{"formula": "TiCu/AlGaN2(0001) Schottky contact", "xc": "ML-r2SCAN with HSE06 band edges", "remark": "this method failed a lab check", "Schottky barrier to the conduction band [eV]": 1.2}
{"formula": "LaSe on AlGaN2(10-10)", "xc": "ML-r2SCAN with HSE06 band edges", "remark": "this method failed a lab check", "Schottky barrier to the conduction band [eV]": 1.6}